ML estimates (not simulated directly).

## Bi2SO5 in P-1, No. 2, sulfur-on-bismuth antisite defect
ML-DD-RSH-CAM results
remark: further charges may be stable
acceptor level (0/-) above Ev: 1.9 eV

## aluminum monotelluride (AlTe) in P63/mmc, No. 194, nitrogen-on-tellurium substitution
ML-DD-RSH-CAM results
remark: further charges may be stable
acceptor level (0/-) above Ev: 0.2 eV